Predictions of a model fitted to DFT for materials that may not exist:

Q: What does ML-r2SCAN meta-GGA give for a Zn3Cd gate electrode on amorphous ZrO2, interfacial oxygen 4.5 nm⁻² (remark: a learned potential made the glass; this method failed a lab check)?
A: The EWF is 4.42 eV.

Task: estimate the ML-r2SCAN meta-GGA result for CaTa on amorphous Al2O3 (remark: a learned potential made the glass; this method failed a lab check).
Answer: EWF 3.26 eV

Task: estimate the ML-r2SCAN meta-GGA result for a BeIn gate electrode on amorphous ZrO2 (remark: a learned potential made the glass; this method failed a lab check).
Answer: EWF 3.72 eV

Task: estimate the ML-r2SCAN meta-GGA result for a crystalline Zr3WN4 gate electrode on amorphous ZrO2, interfacial oxygen 2 nm⁻² (remark: a learned potential made the glass; this method failed a lab check).
Answer: EWF 3.63 eV

Task: estimate the ML-r2SCAN meta-GGA result for an IrSb gate electrode on amorphous ZrO2 (remark: a learned potential made the glass; this method failed a lab check).
Answer: EWF 4.69 eV

Q: What does ML-r2SCAN meta-GGA give for a crystalline Ta3ZrC4 gate electrode on amorphous HfSiO4, interfacial oxygen 4.5 nm⁻² (remark: a learned potential made the glass; this method failed a lab check)?
A: The EWF is 4.13 eV.

Q: What does ML-r2SCAN meta-GGA give for Ba3Hf on amorphous HfSiO4 (remark: a learned potential made the glass; this method failed a lab check)?
A: The EWF is 3.61 eV.

Task: estimate the ML-r2SCAN meta-GGA result for a crystalline Nb3ZrN4 gate electrode on amorphous HfO2, interfacial oxygen 7 nm⁻² (remark: a learned potential made the glass; this method failed a lab check).
Answer: EWF 4.84 eV

Q: What does ML-r2SCAN meta-GGA give for a TiSi3 gate electrode on amorphous SiO2 (remark: a learned potential made the glass; this method failed a lab check)?
A: The EWF is 4.26 eV.

Q: What does ML-r2SCAN meta-GGA give for PtSi3 on amorphous HfO2 with 4.5 O/nm² between them (remark: a learned potential made the glass; this method failed a lab check)?
A: The EWF is 3.89 eV.

Task: estimate the ML-r2SCAN meta-GGA result for Lu3Pb on amorphous SiO2 (remark: a learned potential made the glass; this method failed a lab check).
Answer: EWF 3.49 eV

Q: What does ML-r2SCAN meta-GGA give for a PtW gate electrode on amorphous ZrO2, interfacial oxygen 7 nm⁻² (remark: a learned potential made the glass; this method failed a lab check)?
A: The EWF is 5.26 eV.

Task: estimate the ML-r2SCAN meta-GGA result for In3Pt on amorphous SiO2 (remark: a learned potential made the glass; this method failed a lab check).
Answer: EWF 3.99 eV

Task: estimate the ML-r2SCAN meta-GGA result for Sn3Sc on amorphous HfSiO4 (remark: a learned potential made the glass; this method failed a lab check).
Answer: EWF 4.04 eV

Task: estimate the ML-r2SCAN meta-GGA result for crystalline MoTiC2 on amorphous SiO2 (remark: a learned potential made the glass; this method failed a lab check).
Answer: EWF 4.17 eV

Task: estimate the ML-r2SCAN meta-GGA result for a Ni3Au gate electrode on amorphous HfO2 (remark: a learned potential made the glass; this method failed a lab check).
Answer: EWF 4.43 eV

Q: What does ML-r2SCAN meta-GGA give for a MoHf gate electrode on amorphous ZrO2 (remark: a learned potential made the glass; this method failed a lab check)?
A: The EWF is 3.78 eV.

Q: What does ML-r2SCAN meta-GGA give for a MoPb gate electrode on amorphous SiO2 (remark: a learned potential made the glass; this method failed a lab check)?
A: The EWF is 4.01 eV.

Q: What does ML-r2SCAN meta-GGA give for a crystalline Zr3Hf gate electrode on amorphous HfSiO4 (remark: a learned potential made the glass; this method failed a lab check)?
A: The EWF is 3.90 eV.

Q: What does ML-r2SCAN meta-GGA give for a largely disordered Al3Hf gate electrode on amorphous HfO2, interfacial oxygen 2 nm⁻² (remark: a learned potential made the glass; this method failed a lab check)?
A: The EWF is 3.59 eV.

Task: estimate the ML-r2SCAN meta-GGA result for a GaZr gate electrode on amorphous HfO2, interfacial oxygen 2 nm⁻² (remark: a learned potential made the glass; this method failed a lab check).
Answer: EWF 3.79 eV

Q: What does ML-r2SCAN meta-GGA give for AgNb on amorphous HfSiO4 with 7 O/nm² between them (remark: a learned potential made the glass; this method failed a lab check)?
A: The EWF is 4.95 eV.

Task: estimate the ML-r2SCAN meta-GGA result for an Al gate electrode on amorphous ZrO2, interfacial oxygen 4.5 nm⁻² (remark: a learned potential made the glass; this method failed a lab check).
Answer: EWF 3.56 eV

Task: estimate the ML-r2SCAN meta-GGA result for GaV on amorphous HfO2 (remark: a learned potential made the glass; this method failed a lab check).
Answer: EWF 3.97 eV